Compound	Symmetry	Case	Method	Surface energy per unit area [J m-2]
Mn3Ru	P4/mmm	(100) surface	ML-r²SCAN	2.1
(02-21) Sb4SeS2 surface	R-3m	-	ML-optB88-vdW	0.4